Learned estimates of DFT results for possibly hypothetical materials (not calculations):

Ia-3d YAG(110)/Pnma molybdenum trioxide (100) interface
functional: ML-r2SCAN+rVV10 with HSE06 band edges
CBM of Y3Al5O12 relative to MoO3: 4.64 eV

P6_3/mmc gallium selenide (0001)/Fm-3m tin telluride (100) interface
functional: ML-r2SCAN+rVV10 with HSE06 band edges
CBM of GaSe relative to SnTe: 0.27 eV

4H silicon carbide (11-20)/F-43m beryllium selenide (111)A interface
functional: ML-r2SCAN+rVV10 with HSE06 band edges
CBM of SiC relative to BeSe: -0.06 eV

Fm-3m MgO(100) on P212121 BaSiO3(001)
functional: ML-r2SCAN+rVV10 with HSE06 band edges
CBM of MgO relative to BaSiO3: 1.37 eV

R-3m RbPrSe2(0001)/Fm-3m cesium hexachlorostannate (111) interface
functional: ML-r2SCAN+rVV10 with HSE06 band edges
remark: 4f levels left out
CBM of RbPrSe2 relative to Cs2SnCl6: 1.91 eV

R-3c gallium oxide (01-12)/P4_2/mnm manganese dioxide (100) interface
functional: ML-r2SCAN+rVV10 with HSE06 band edges
CBM of Ga2O3 relative to MnO2: 2.08 eV

Cmc2_1 aluminum tetraoxycarbide (110)/R-3m Ge4As2Te7(0001) interface
functional: ML-r2SCAN+rVV10 with HSE06 band edges
CBM of Al4CO4 relative to Ge4As2Te7: 2.83 eV

Fm-3m BaF2(110) on C2/c ZnSiO3(110)
functional: ML-r2SCAN+rVV10 with HSE06 band edges
CBM of BaF2 relative to ZnSiO3: 2.11 eV

I4/mmm K2HgO2(001)/P4mm barium titanate (110) interface
functional: ML-r2SCAN+rVV10 with HSE06 band edges
CBM of K2HgO2 relative to BaTiO3: 1.52 eV

F-43m zinc sulfide (100)/I-42d silver aluminum sulfide (101) interface
functional: ML-r2SCAN+rVV10 with HSE06 band edges
CBM of ZnS relative to AgAlS2: -0.04 eV

Pnnm platinum dioxide (110)/F-43m Li2AgSb(110) interface
functional: ML-r2SCAN+rVV10 with HSE06 band edges
CBM of PtO2 relative to Li2AgSb: -0.08 eV

Fm-3m Mg2Si(110) on Pm-3m SrTiO3(100)
functional: ML-r2SCAN+rVV10 with HSE06 band edges
CBM of Mg2Si relative to SrTiO3: 0.35 eV

Fm-3m silver chloride (110)/F-43m aluminum phosphide (110) interface
functional: ML-r2SCAN+rVV10 with HSE06 band edges
CBM of AgCl relative to AlP: -0.79 eV

I-42d copper aluminum ditelluride (110)/Fm-3m rubidium chloride (100) interface
functional: ML-r2SCAN+rVV10 with HSE06 band edges
CBM of CuAlTe2 relative to RbCl: -1.00 eV

C2/m gallium oxide (100)/Pnnm platinum dioxide (110) interface
functional: ML-r2SCAN+rVV10 with HSE06 band edges
CBM of Ga2O3 relative to PtO2: 1.30 eV

F-43m boron phosphide (110)/Pnma yttrium scandate (001) interface
functional: ML-r2SCAN+rVV10 with HSE06 band edges
CBM of BP relative to YScO3: -1.05 eV